Subject: Be4Hf2PtO10 (Cmce, no. 64) ML-estimated Debye temperature θ_D
Hi, the value is 528 kelvin. Co0.6Mn0.4 has an ML-estimated elastic constant C12 that is 120 GPa. Mg3Ag9As5 has an ML-estimated formation enthalpy of approximately -0.28 eV atom⁻¹. For the model, Cd0.21Hg0.79Se gets an ML-estimated band gap of 0.30 eV.